Rough figures, taken from calculations and perturbed at random

wurtzite GaN, As on N's site next to B on Ga's site | approximate HSE06 | stabilization energy of the pair in As_N(0) + B_Ga(0) → As_N–B_Ga(0) 0.72 eV
monoclinic HfO2, vacancy left by a missing O atom paired with Sn occupying one Hf site at nearest-neighbour distance | approximate HSE06 | complex binding energy with E_F at the host's own trapped hole's level 0.46 eV
4H-SiC (P63mc), one C atom in place of a host Si atom and interstitial N side by side | approximate HSE06 (remark: C_Si–N_i(+2) can rearrange into a lower defect; the host may rearrange around C_Si–N_i(+2); C_Si–N_i can rearrange into a lower defect; N_i can rearrange into a lower defect) | binding energy (positive if they attract) (C_Si(0) + N_i(+2) → C_Si–N_i(+2)) 3 eV
Hf0.5Zr0.5O2 in hafnia's polar orthorhombic form, with Hf and Zr in alternate (001) planes, substitutional Y on the Hf sublattice next to Y replacing a Hf atom | approximate HSE06 (remark: the host may rearrange around Y_Hf–Y_Hf(+1); the host may rearrange around Y_Hf(+1)) | stabilization energy of the pair in Y_Hf(0) + Y_Hf(+1) → Y_Hf–Y_Hf(+1) 0.39 eV
ZB GaAs, nearest-neighbor pair of O replacing an As atom and As substituting for Ga | approximate HSE06 | binding energy for As_Ga(0) + O_As(+1) → As_Ga–O_As(+1) 2 eV
bixbyite In2O3 (Ia-3), substitutional Mg on the In site and substitutional Sn on the In site side by side | approximate HSE06 (remark: the host may rearrange around Mg_In(+1)) | pair binding energy for a Fermi level at the host's own trapped hole's level 0.24 eV
α-Al2O3, 1NN complex of one La atom in place of a host Al atom with a single O interstitial | approximate HSE06 | charge-conserving binding energy for La_Al(0) + O_i(0) → La_Al–O_i(0) 0.53 eV
MgO (Fm-3m), F on O's site next to a vacancy of O | approximate HSE06 | energy gain upon F_O(+1) + v_O(0) → F_O–v_O(+1) 0.12 eV